Rough figures, taken from calculations and perturbed at random.

Within approximate HSE06, the metastable transition level above valence band (-1/-2) for a C atom occupying a B lattice site paired with a C atom occupying a B lattice site (CB–CB) in zinc blende boron nitride comes to 5.7 eV.
The metastable transition level above valence band (-2/-3) for a Sr atom occupying a Hf lattice site paired with a Ba atom occupying a Hf lattice site (SrHf–BaHf) in m-hafnium oxide, according to approximate HSE06, is about 1.79 eV.
The approximate r²SCAN result for the metastable transition level above valence band (0/-1) of the O self-interstitial paired with a H interstitial defect (O$_\text{i}$–H$_\text{i}$) in ordered Hf$_{0.5}$Zr$_{0.5}$O$_2$ (Pc, No. 7, an ordered alloy) is 1.2 eV.
Approximate HSE06 | a P atom occupying a Si lattice site paired with a N atom occupying a C lattice site (PSi–NC) in 3C-silicon carbide | metastable transition level above valence band (+2/+1) | about 2.68 eV
System: a Si-on-N antisite defect paired with a Mg atom occupying a Si lattice site (SiN–MgSi) in β-silicon nitride (P6$_3$/m, No. 176); functional: approximate r²SCAN; metastable transition level above valence band (+2/+1): about 0.80 eV.
The short answer is that the approximate r²SCAN metastable transition level above valence band (-1/-2) for a Cu interstitial defect paired with an Al atom occupying a Hf lattice site (Cu$_\text{i}$–Al$_\text{Hf}$) in m-hafnium oxide is 4.17 eV.
With approximate r²SCAN, the metastable transition level above valence band (-1/-2) for the O vacancy paired with a C atom occupying an O lattice site (VO–CO) in ordered Hf$_{0.5}$Zr$_{0.5}$O$_2$ (Pc, No. 7, an ordered alloy) is 3.93 eV.
